Estimates for ideal, clean interfaces

| Crystal | Method | Remark | Work of separation (WoS) [J m-2] |
|---|---|---|---|
| TmAu (110)/TlAgTe (001) interface | surrogate r2SCAN+rVV10 | this method failed a lab check: work of separation | 1.6 |
| Fm-3m Rh(100) on Fm-3m Ba2MgWO6(100) | surrogate r2SCAN+rVV10 | this method failed a lab check: work of separation | 1.6 |
| Ba2PbO4 (001)/Ag2SO4 (001) interface | surrogate r2SCAN+rVV10 | - | 0.8 |
| ZrW2 (100)/CoSi2 (111) interface | surrogate r2SCAN+rVV10 | - | 4.2 |